# Learned estimates of DFT results for possibly hypothetical materials (not calculations)

Crystal & Method & Result \\
\hline
zirconia (100) [P42/mnm] covered by orthorhombic potassium niobate (010) & ML-r2SCAN+rVV10 with HSE06 band edges & valence band lineup (KNbO3 measured from ZrO2) -0.32 eV \\
orthorhombic GeAsSe (001) covered by cubic silicon (110) & ML-r2SCAN+rVV10 with HSE06 band edges & valence band lineup (Si measured from GeAsSe) 0.73 eV \\
I4/mmm Ca2ZnN2(001) on P-43m Cu3VSe4(110) & ML-r2SCAN+rVV10 with HSE06 band edges & valence band lineup (Ca2ZnN2 measured from Cu3VSe4) 0.76 eV \\
C2/c LuNbO4(110) on R-3c Al2O3(0001) & ML-r2SCAN+rVV10 with HSE06 band edges & valence band lineup (LuNbO4 measured from Al2O3) 0.15 eV \\